Machine-learning estimates, not calculations

compound	method	separation work [J/m2]
cubic Mo3Ge(110) on top of cubic Na(100)	ML-r2SCAN+rVV10	1.58